Y3Bi3Ag2Au (space group P-62m); ML-r2SCAN; unscreened Drude plasma energy: 2.6 eV
BeTl2TeS (space group P3m1, trigonal); ML-r²SCAN+rVV10; effective mass of conduction electrons within the a–b plane: 0.4 m_e
Zr7Mg4As6 (space group Im-3m, cubic); ML-r2SCAN; absorption cross section per particle volume (C_abs/V) for a small sphere immersed in water, 400 to 700 nm: 15 μm²/μm³
Sn4Co4CaSi2 (space group I-42m, tetragonal); ML-r2SCAN; sound velocity vT (shear mode): 3.0 km/s
Cu6PdMn (space group Pmm2, orthorhombic), (150) facet; ML-r2SCAN; mean of the two principal surface stresses (tension positive): 1.6 N/m
Pmmn Cu3Sn(100) grown on Pnma Ni2Si(001), coincidence cell 4; ML-r²SCAN+rVV10; smallest cross-interface atomic separation: 2.3 angstrom
RbAsCl7 (space group Imma, orthorhombic); ML-r2SCAN; C13: 7 GPa
Mn9Rb (space group C2/m, monoclinic); ML-r2SCAN; elastic modulus: 67 GPa
AgV4S8 (space group Pm); ML-r²SCAN+rVV10; wavelength of the reflectance dip: 529 nm
CaSnO3 (space group Imma); ML-r2SCAN; cell volume per atom: 13 Å³/atom
InY4La5Si12 (space group Ama2, orthorhombic); ML-r2SCAN; C33: 147 GPa
CuWTi2 (space group P4/mmm, tetragonal); ML-r2SCAN; absorption cross section per particle volume (C_abs/V) for a small sphere immersed in water, 400 to 700 nm: 12 μm²/μm³